Estimated by a model fitted to DFT

monoclinic HfO2, nearest-neighbor pair of an extra, interstitial hydrogen atom and iron substituting for hafnium; ML-predicted HSE06 (remark: shallow levels aren't counted); (+2/+1) level measured from the valence band maximum: 0.35 eV
4H-SiC, vacancy-mediated Sn_Si (V_Si partner) in the +2 charge state; ML-estimated HSE06; migration barrier: 7.02 eV
α-Al2O3, Te at an O site next to a vacant O site; ML-estimated HSE06; fixed-charge binding energy for Te_O(0) + v_O(-2) → Te_O–v_O(-2): 1.9 eV